amorphous silicon tantalum oxynitride (Si<sub>0.51</sub>Ta<sub>0.49</sub>O<sub>1.578</sub>N<sub>0.445</sub>) by ML-DFT (r2SCAN) (remark: a learned potential made the glass) => formation energy per atom -2.43 eV atom⁻¹
amorphous Se<sub>0.61</sub>Sb<sub>0.35</sub>Si<sub>0.04</sub> by ML-r2SCAN+D3 (remark: a learned potential made the glass) => formation energy per atom -0.22 eV atom⁻¹
amorphous Y<sub>0.57</sub>Si<sub>0.43</sub>O<sub>1.71</sub> by ML-DFT (r2SCAN) (remark: a learned potential made the glass) => formation energy per atom -3.44 eV atom⁻¹
amorphous Si60Ti40 oxide by ML-DFT (r2SCAN) (remark: a learned potential made the glass) => formation energy per atom -2.94 eV atom⁻¹
amorphous Sb<sub>0.56</sub>Te<sub>0.44</sub> by ML-r2SCAN+D3 (remark: a learned potential made the glass) => formation energy per atom 0.02 eV atom⁻¹
amorphous Te<sub>0.6</sub>As<sub>0.26</sub>Se<sub>0.1</sub>Si<sub>0.04</sub> by ML-r2SCAN+D3 (remark: a learned potential made the glass) => formation energy per atom 0.08 eV atom⁻¹
amorphous aluminum silicon lanthanum oxynitride (Al<sub>0.69</sub>Si<sub>0.19</sub>La<sub>0.12</sub>O<sub>0.814</sub>N<sub>0.521</sub>) by ML-DFT (r2SCAN) (remark: a learned potential made the glass) => formation energy per atom -2.39 eV atom⁻¹
amorphous Ga58S42 by ML-r2SCAN+D3 (remark: a learned potential made the glass) => formation energy per atom -0.57 eV atom⁻¹
amorphous Si<sub>0.67</sub>Ti<sub>0.33</sub>O<sub>x</sub> by ML-DFT (r2SCAN) (remark: a learned potential made the glass) => formation energy per atom -2.94 eV atom⁻¹
amorphous As<sub>0.4</sub>Te<sub>0.23</sub>Sb<sub>0.19</sub>S<sub>0.18</sub> by ML-r2SCAN+D3 (remark: a learned potential made the glass) => formation energy per atom 0.03 eV atom⁻¹
amorphous Si<sub>0.62</sub>Sc<sub>0.38</sub>O<sub>1.81</sub> by ML-DFT (r2SCAN) (remark: a learned potential made the glass) => formation energy per atom -3.17 eV atom⁻¹
amorphous Se<sub>0.75</sub>Sb<sub>0.2</sub>Ga<sub>0.05</sub> by ML-r2SCAN+D3 (remark: a learned potential made the glass) => formation energy per atom -0.10 eV atom⁻¹
amorphous Ta<sub>0.49</sub>La<sub>0.43</sub>Si<sub>0.08</sub>O<sub>2.03</sub> by ML-DFT (r2SCAN) (remark: a learned potential made the glass) => formation energy per atom -3.29 eV atom⁻¹
amorphous Al<sub>0.52</sub>Sr<sub>0.29</sub>Si<sub>0.19</sub>O<sub>1.45</sub> by ML-DFT (r2SCAN) (remark: a learned potential made the glass) => formation energy per atom -3.18 eV atom⁻¹
amorphous aluminum silicon oxynitride (Al<sub>0.5</sub>Si<sub>0.5</sub>O<sub>1.209</sub>N<sub>0.361</sub>) by ML-DFT (r2SCAN) (remark: a learned potential made the glass) => formation energy per atom -2.51 eV atom⁻¹
amorphous Al<sub>0.8</sub>Si<sub>0.15</sub>Y<sub>0.05</sub>O<sub>1.58</sub> by ML-DFT (r2SCAN) (remark: a learned potential made the glass) => formation energy per atom -3.13 eV atom⁻¹
amorphous S<sub>0.31</sub>Se<sub>0.29</sub>As<sub>0.28</sub>Ge<sub>0.12</sub> by ML-r2SCAN+D3 (remark: a learned potential made the glass) => formation energy per atom -0.11 eV atom⁻¹
amorphous Sc<sub>0.68</sub>Si<sub>0.26</sub>Mg<sub>0.06</sub>O<sub>1.6</sub> by ML-DFT (r2SCAN) (remark: a learned potential made the glass) => formation energy per atom -3.40 eV atom⁻¹
amorphous Te<sub>0.71</sub>Ta<sub>0.22</sub>As<sub>0.07</sub> by ML-r2SCAN+D3 (remark: a learned potential made the glass) => formation energy per atom -0.22 eV atom⁻¹
amorphous Ge<sub>0.65</sub>Y<sub>0.35</sub>O<sub>1.82</sub> by ML-DFT (r2SCAN) (remark: a learned potential made the glass) => formation energy per atom -2.63 eV atom⁻¹
amorphous Al63Si37 oxide by ML-DFT (r2SCAN) (remark: a learned potential made the glass) => formation energy per atom -3.03 eV atom⁻¹
amorphous Al<sub>0.55</sub>Sc<sub>0.27</sub>Ta<sub>0.18</sub>O<sub>1.68</sub> by ML-DFT (r2SCAN) (remark: a learned potential made the glass) => formation energy per atom -3.22 eV atom⁻¹
a-SiO2–MgO–TiO2 (77 mol% SiO2, 16 mol% MgO, 7 mol% TiO2) by ML-DFT (r2SCAN) (remark: a learned potential made the glass) => formation energy per atom -2.92 eV atom⁻¹
amorphous Si<sub>0.67</sub>Ta<sub>0.25</sub>Mg<sub>0.08</sub>O<sub>2.04</sub> by ML-DFT (r2SCAN) (remark: a learned potential made the glass) => formation energy per atom -2.92 eV atom⁻¹
amorphous silicon titanium scandium oxynitride (Si<sub>0.49</sub>Ti<sub>0.28</sub>Sc<sub>0.23</sub>O<sub>1.49</sub>N<sub>0.263</sub>) by ML-DFT (r2SCAN) (remark: a learned potential made the glass) => formation energy per atom -2.80 eV atom⁻¹
amorphous Si49La40V11 oxide by ML-DFT (r2SCAN) (remark: a learned potential made the glass) => formation energy per atom -3.23 eV atom⁻¹
amorphous Sr<sub>0.45</sub>La<sub>0.32</sub>Si<sub>0.23</sub>O<sub>1.39</sub> by ML-DFT (r2SCAN) (remark: a learned potential made the glass) => formation energy per atom -3.30 eV atom⁻¹
amorphous Si52Al40La8 oxide by ML-DFT (r2SCAN) (remark: a learned potential made the glass) => formation energy per atom -3.06 eV atom⁻¹
amorphous Se<sub>0.48</sub>Ge<sub>0.32</sub>S<sub>0.11</sub>Si<sub>0.09</sub> by ML-r2SCAN+D3 (remark: a learned potential made the glass) => formation energy per atom -0.25 eV atom⁻¹
amorphous silicon magnesium oxynitride (Si<sub>0.89</sub>Mg<sub>0.11</sub>O<sub>1.005</sub>N<sub>0.59</sub>) by ML-DFT (r2SCAN) (remark: a learned potential made the glass) => formation energy per atom -2.13 eV atom⁻¹
amorphous silicon titanium oxynitride (Si<sub>0.67</sub>Ti<sub>0.33</sub>ON<sub>0.667</sub>) by ML-DFT (r2SCAN) (remark: a learned potential made the glass) => formation energy per atom -2.13 eV atom⁻¹
amorphous Si61Y35Ti4 oxide by ML-DFT (r2SCAN) (remark: a learned potential made the glass) => formation energy per atom -3.23 eV atom⁻¹